These calculated values have been blurred a little, so none is exact

Formula & Space group & System & Theory & Remark & Result \\
\hline
AlAs & F-43m & La migration by the vacancy mechanism, zinc-blende, on Al's site, paired with a vacancy of Al, charge -3 & approximate r2SCAN & - & ΔE$_m$ for 3D migration 1.98 eV \\
C54 TiSi$_2$ & #70 & vacancy-assisted diffusion of substitutional Al on Ti sites & approximate r2SCAN & - & 2D migration barrier in the (0 0 1) plane 3.79 eV \\
monoclinic ZrO$_2$ & #14 & vacancy-assisted diffusion of substitutional S on O sites, neutral charge state & approximate r2SCAN & In HSE06, in the smaller cell, the end of a hop relaxed to below the form that HSE06's barrier counts from, so that barrier may be too low by about 0.1 eV & migration energy along [0 1 0] 2.78 eV \\
4H-SiC & #186 & Hf interstitial migration, neutral charge state & approximate r2SCAN & The lowest form's or the saddle's largest moves, in the smaller cell and then in HSE06, add up to over 0.8 Å, so HSE06's value is less sure & 2D migration barrier in the (0 0 1) plane 1.67 eV \\
zincblende ZnS & #216 & Al interstitial migration, 3+ charge state & approximate r2SCAN & In r2SCAN a form with the displaced host atom further from the guest, or the host further rearranged, lies up to 0.3 eV below the lowest compact form & ΔE$_m$ for 3D migration 2.19 eV \\
bixbyite Y$_2$O$_3$ & #206 & vacancy-assisted diffusion of substitutional Hf on Y sites, 2- charge state & approximate HSE06 & - & ΔE$_m$ for 3D migration 3.81 eV \\
β-Ga$_2$O$_3$ & #12 & Si interstitial migration, 4+ charge state & approximate HSE06 & In r2SCAN a form with the displaced host atom further from the guest, or the host further rearranged, lies up to 0.2 eV below the lowest compact form & migration energy along [0 0 1] 1.13 eV \\
rutile TiO$_2$ & #136 & vanadium interstitial migration, 5+ charge state & approximate HSE06 & In r2SCAN a form with the displaced host atom further from the guest, or the host further rearranged, lies up to 0.3 eV below the lowest compact form & migration energy along [0 0 1] 0.45 eV \\